Bi2 P5 Se20 Y3 (Pmma, no. 51), (100) surface plane, from the bulk band edges | ML-r²SCAN+rVV10 | ionization potential (IP): 5.70 eV